Output of a DFT surrogate for real and hypothetical materials.

Task: estimate the ML-r2SCAN result for triclinic TiPN3 (P-1).
Answer: density 3.83 g/cm3